# Machine-learning estimates for materials that may not exist

BiMgO6SiY (Pc, #7) was studied in ML-HSE06, where its optical dielectric constant equals 4.36.

Within ML-HSE06, on the structure from r²SCAN+rVV10, ScBS3 (Cmc21) is found to have a high-frequency dielectric constant (HSE06) of 5.87.

Within ML-HSE06, monoclinic AgCuCdGeP$_{6}$ (Cc) is found to have an optical dielectric constant of 11.9.

Within ML-r2SCAN, triclinic Pb$_{5}$TlCs$_{6}$Cl$_{18}$ (P$\bar{1}$) is found to have an optical dielectric constant calculated with r2SCAN of 3.87.